Predictions of a model fitted to DFT (not first-principles results):

According to ML-r2SCAN+rVV10, Ga–Ge–As–Se glass (18 at.% Ga, 26 at.% Ge, 23 at.% As and 33 at.% Se) (remark: a learned potential made the glass) has an elastic modulus of 42.9 GPa.
According to ML-r2SCAN+rVV10, lanthanum titanium oxide glass (Ti/(La+Ti) = 0.18) (remark: a learned potential made the glass) has an elastic modulus of 83 GPa.
At the ML-r2SCAN+rVV10 level, Si0.811C0.063N0.126:H glass (5 at.% H, ρ = 2.348 g/cm³) (remark: a learned potential made the glass) shows an elastic modulus of 124 GPa.
At the ML-r2SCAN+rVV10 level, non-crystalline Ga–In–As (66 at.% Ga, 32 at.% In and 2 at.% As) (remark: a learned potential made the glass) shows an elastic modulus of 50.9 GPa.